formula, symmetry, method, elastic stiffness constant C44 [GPa]
Sn₅Ti₅O₁₄, #2, ML-r²SCAN+U, 28.3